# ML estimates for known or invented materials

Crystal	Space group	Method	Result
orthorhombic AsH4CdCl3	Pnma	ML-r2SCAN+rVV10 shifted to the HSE06 gap	birefringence at long wavelengths 0.044
orthorhombic lithium orthophosphate (Li3PO4)	Pmn21	ML-r2SCAN+rVV10	distance to the next conduction band 1.59 eV
tetragonal In2NiSc	P-4m2	ML-r²SCAN	interband ε2 (1.5 eV) 24.5
monoclinic RhMnLaAs2	P2/c	ML-r²SCAN	elastic constant (C33) 137 GPa
La3Bi5O12	I-43m	ML-r2SCAN shifted to the HSE06 gap	efficiency of an ideal solar cell 0.5 μm thick by direct absorption 0.1 %
orthorhombic Au3Ca2Ba	Cmcm	ML-r²SCAN	daylight through a 10 nm film 55.2 %
trigonal Cu3SrGe2	P-3m1	ML-r²SCAN	sunlight absorbed by an opaque piece 40.4 %
hexagonal Ti6SiO2	P-62m	ML-r²SCAN	reflectance (550 nm) 57.3 %
orthorhombic Fe10ScN3	Fmm2	ML-r²SCAN	resistivity times mean free path 27.4 ×10⁻¹⁶ Ω m²
MgGa4SnTe2Se2	P21	ML-r²SCAN	estimated least direct gap 1.10 eV
hexagonal Sc4AlN2O	P-6m2	ML-r²SCAN	density 3.85 g/cm³
tetragonal Rh2CoNb	P4/mmm	ML-r²SCAN	resistivity times mean free path along worst axis 14.3 ×10⁻¹⁶ Ω m²